Surrogate-model predictions

At the ML-estimated HSE06 level, a Ta substitutional on Hf paired with an As substitutional on Hf in monoclinic hafnium dioxide shows a complex binding energy for Fermi level at the host's own trapped hole's level (> 0 is attractive) of 0.03 eV.